Machine-learning estimates, not calculations

We ran ML-predicted HSE06 on Sc substituting for Hf directly beside an extra Cr atom between lattice sites in polar orthorhombic HfO2 and found that its fixed-charge binding energy for Sc_Hf(-1) + Cr_i(-2) → Sc_Hf–Cr_i(-3) is -0.05 eV.
When a complex of a Mg_C substitution and selenium in place of one silicon atom in 4H-SiC is calculated with ML-estimated HSE06, the pair binding energy (Mg_C(-1) + Se_Si(+2) → Mg_C–Se_Si(+1)) is 2.68 eV.
When the Lu_Al-V_O pair in α-Al2O3 [R-3c] is calculated with ML-HSE06, the equilibrium binding energy at the conduction band's bottom is 1.85 eV.
When a nearest-neighbor pair of the N vacancy and In on the Ga site in wurtzite GaN [P63mc] is calculated with estimated HSE06, the defect-pair binding energy for In_Ga(0) + v_N(0) → In_Ga–v_N(0) is 0.75 eV.